Formula & Symmetry & Case & Theory & Migration barrier [eV] \\
\hline
cubic V$_{3}$Ge & Pm$\bar{3}$n & vanadium diffusing interstitially, path: the easiest & ML-r2SCAN on a learned potential's paths & 0.06 \\